Surrogate-model predictions

| Crystal | Space group | System | Method | Binding energy for Ca_{Al}• + Ga_{Al}× → (Ca_{Al}-Ga_{Al})• (positive means attraction) [eV] |
|---|---|---|---|---|
| θ-Al2O3 | C2/m | Ca on Al's site next to Ga on Al's site | ML-estimated DFT-HSE06 | 0 |